| Formula | Space group | Method | Remark | Result |
|---|---|---|---|---|
| ordered Ca2MgZn0.5Cd0.5P2Se | P2/m | ML-DFT (r2SCAN) | - | modulus of rigidity 40.8 GPa |
| amorphous 50ZrO2·34HfO2·11TeO2·5PbO | - | ML-r²SCAN+rVV10 | a learned potential made the glass | E_form -3.31 eV atom⁻¹ |